compound & symmetry & case & theory & remark & result \\
\hline
tetragonal AlHfLu₂ & No. 123 & - & ML-r2SCAN, quasi-harmonic to first order & - & mean linear thermal expansion at 300 K by r2SCAN 9.8 10⁻⁶/K \\
HgₓMg₁₋ₓS (x = 0.25)/GaAs heterostructure on a (001) GaAs substrate & - & - & ML-HSE06 with spin–orbit coupling & this method failed a lab check & electron barrier from the first layer into the second 0.20 eV \\
Na2CdTeS & P3m1 & - & ML-r2SCAN+rVV10 & - & mean electron effective mass 0.193 electron masses \\
orthorhombic CuLiB₇P₈N₇ & No. 31 & absolute temperature 300 K & ML-r2SCAN+rVV10 & - & isotopically pure lattice thermal conductivity 22.6 W/(m K) \\
V6Nb5Ru & Immm & - & ML-r2SCAN meta-GGA & - & plasma frequency 5.94 eV \\
NiAl (110) on top of CaZrO₃ (001) (orthorhombic perovskite type) & - & - & ML-r2SCAN+rVV10 with HSE06 band edges & - & electron barrier 1.70 eV \\
Pm-3m SrTiO3(100) on Ama2 Sr2GeSe4(100) & - & - & ML-r2SCAN+rVV10 with HSE06 band edges & - & valence offset (film less substrate) -1.38 eV \\
AuCu3-type TmIn₃ (100) on top of orthorhombic Sr₂Ta₂O₇ (010) & - & - & ML-r2SCAN+rVV10 & this method failed a lab check & work of separation 1.22 J/m² \\
orthorhombic Sr₃Te₂Se & No. 71 & - & ML-r2SCAN and r2SCAN+rVV10 & - & electronic permittivity 5.17 \\
ferroelectric orthorhombic HfO₂ (100) on top of rhombohedral KLaTe₂ (011̄2) & - & - & ML-r2SCAN+rVV10 & this method failed a lab check & work of separation 0.77 J/m² \\
La6RhIr & P-31c & (0001) surface & an ML model of the study of adsorption in HSE06 (starting from r2SCAN's structures) & - & adsorption energy of H by HSE06 -0.84 eV \\
ZrS₂ monolayer/Cu (100) & - & - & ML-r2SCAN+rVV10 & - & unrelaxed work of separation 1.27 J/m² \\